Output of a DFT surrogate for possibly hypothetical materials (not calculations)

We ran ML-r2SCAN meta-GGA on Y2CaPtO6 (R3) and found that its hole effective mass is 4 m_0. When the (010) surface of GaSnF7 (C2221) (from the bulk band edges) is calculated with ML-r2SCAN+U, the ionization potential is 11.3 eV.